Rough figures, taken from calculations and perturbed at random

- HfZrO4 (Pc), complex of one Y atom in place of a host Hf atom and the Ti-on-Hf substitution at nearest-neighbour separation, an ordered alloy: approximate HSE06 binding energy (positive if they attract) (Ti_Hf(-1) + Y_Hf(-1) → Ti_Hf–Y_Hf(-2)) -0.25 eV
- α-Al2O3, V_Al defect and Si at a site normally held by Al on neighbouring sites: approximate HSE06 (remark: Si_Al–v_Al can rearrange into a lower defect; v_Al can rearrange into a lower defect) binding energy associated with Si_Al(+1) + v_Al(-3) → Si_Al–v_Al(-2) 1.8 eV
- monoclinic ZrO2, substitutional N on the O sublattice beside a Hf_Zr substitution: approximate HSE06 charge-conserving binding energy for Hf_Zr(0) + N_O(-1) → Hf_Zr–N_O(-1) 0.14 eV
- rhombohedral LaAlO3, one N atom in place of a host O atom and the O monovacancy on neighbouring sites: approximate HSE06 binding energy of the pair in charge state +2 0.3 eV
- β-Ga2O3, Li substituting for Ga directly beside Li on the Ga sublattice: approximate HSE06 (remark: Li_Ga–Li_Ga(-4) may not be converged) binding energy (positive if they attract) (Li_Ga(-2) + Li_Ga(-2) → Li_Ga–Li_Ga(-4)) -1.72 eV
- wurtzite AlN (P63mc), substitutional Zn on the Al site directly beside a single Al vacancy: approximate HSE06 (remark: Zn_Al–v_Al can rearrange into a lower defect; v_Al can rearrange into a lower defect) binding energy of the pair in charge state -3 -1.02 eV
- wurtzite GaN, nearest-neighbor pair of silicon replacing a gallium atom and a silicon atom occupying a gallium site: approximate HSE06 binding energy (Fermi level at mid-gap) -0.51 eV
- zinc-blende GaAs (F-43m), Cu atom occupying a Ga site next to substitutional Ga on the As sublattice: approximate HSE06 (remark: Cu_Ga–Ga_As can rearrange into a lower defect) binding energy of the neutral pair 1.48 eV
- α-quartz SiO2, substitutional Sn on the Si site paired with the Mg_Si substitutional defect at nearest-neighbour distance: approximate HSE06 energy lowering upon pairing, Mg_Si(-1) + Sn_Si(0) → Mg_Si–Sn_Si(-1) 0.1 eV
- β-Si3N4, Si at a site normally held by N directly beside O at a site normally held by N: approximate HSE06 (remark: the host may rearrange around O_N(0)) neutral binding energy 1.75 eV
- monoclinic HfO2 (P21/c), In replacing a Hf atom next to S on the O site: approximate HSE06 (remark: In_Hf–S_O(+7) may not be converged; the host may rearrange around In_Hf(+1); the host may rearrange around S_O(+6); S_O(+6) may not be converged; a level of In_Hf–S_O may be missing) binding energy (positive if they attract) (In_Hf(+1) + S_O(+6) → In_Hf–S_O(+7)) 1.9 eV
- HfSiO4 (I41/amd), Ti on Hf's site next to interstitial H: approximate HSE06 binding energy of the -2 complex -0.42 eV
- 4H-SiC, nearest-neighbor pair of Ti in place of one Si atom and Al at a Si site: approximate HSE06 binding energy for Al_Si(-1) + Ti_Si(0) → Al_Si–Ti_Si(-1) -0.46 eV
- InGaZnO4 (P2/m), Hf on the In sublattice and Mg substituting for Zn side by side, an ordered alloy: approximate HSE06 Fermi-level-dependent binding energy at the valence band's top 0.23 eV
- c-In2O3, Hf-on-In substitution with the Mg_In substitutional defect as its nearest neighbour: approximate HSE06 binding energy with pair and constituents neutral 2.22 eV
- zinc-blende ZnSe, nearest-neighbour pair of an empty Zn lattice site and one Cl atom in place of a host Se atom: approximate HSE06 binding energy of the pair in charge state -1 0.97 eV
- diamond cubic Si (Fd-3m), nearest-neighbor pair of an oxygen interstitial and a tin atom occupying a silicon site: approximate HSE06 binding energy (positive if they attract) (Fermi level at the valence band's top) -0.43 eV
- ZrSiO4 (I41/amd), H_i-H_i pair: approximate HSE06 binding energy for all-neutral constituents 3.2 eV